Estimates, from a fitted model

Columns: ML-estimated longitudinal sound velocity [km·s⁻¹]; ML-estimated heat of formation [eV/atom]; ML-estimated linear thermal expansion coefficient [10⁻⁶ K⁻¹]; ML-estimated average volume per atom [Å³]; ML-estimated thermal conductivity [W/(cm K)]
C<sub>2</sub>GeHf<sub>3</sub>, 5.4, -1.00, 7.4, 14.50, 0.284
Fe2.25Mn0.7Sn0.75Sb0.3, 4.7, -0.06, 16, 14.36, 0.056
Ni<sub>4</sub>Sb<sub>5.21</sub>Sn<sub>6.79</sub>, 4.2, -0.22, 14, 22.2, 0.316
Rh₂CdGe, 4.8, -0.45, 13, 14.78, 0.381
N<sub>3</sub>Ti<sub>4</sub>, 9, -1.68, 8, 10.80, 0.221
CdIn<sub>2</sub>Sb<sub>4</sub>Sn, 3.6, -0.10, 5.7, 33.9, 0.0381
Y2CoC, 5.0, -0.40, 8, 19.39, 0.054
AgInS<sub>0.02</sub>Te<sub>1.98</sub>, 3.2, -0.30, 6.8, 32.8, 0.0136
AgBaLaSe<sub>3</sub>, 3.6, -1.80, 14, 28.2, 0.0093
Ru<sub>0.6</sub>Rh<sub>0.4</sub>S<sub>1.9</sub>, 6.7, -0.62, 7.9, 15.11, 0.106
Ce<sub>2</sub>Sm, 2.5, -0.05, 8, 33.6, 0.076
Cr<sub>0.94</sub>Nb<sub>0.06</sub>, 6.7, 0.07, 7.4, 12.24, 0.275
GdIrSb, 4.0, -0.94, 10, 21.6, 0.060
Cs<sub>2</sub>Se<sub>2</sub>, 2.4, -1.15, 30, 43.9, 0.0069
MoPd<sub>3</sub>, 5.3, -0.08, 10, 14.58, 0.321
Ca<sub>2</sub>Sb<sub>2</sub>Zn, 4.1, -0.86, 15, 28.0, 0.0144
Ti<sub>3</sub>AlN<sub>0.2</sub>C<sub>1.8</sub>, 9, -0.90, 9, 12.64, 0.281
I4/mmm Ca<sub>0.28</sub>Sr<sub>0.72</sub>Co<sub>1.93</sub>As<sub>2</sub>, 4.4, -0.63, 15, 18.03, 0.126
CrS<sub>3</sub>Si, 4.8, -0.86, 12, 19.18, 0.0278
Al<sub>2</sub>Mn<sub>3</sub>Si<sub>3</sub>, 7.3, -0.32, 13, 13.01, 0.0468
Fm-3m AgEuTe<sub>2</sub>, 3.0, -1.07, 17, 29.2, 0.0107
Au<sub>2</sub>S<sub>3</sub>, 2.6, 0.00, 16, 21.8, 0.0308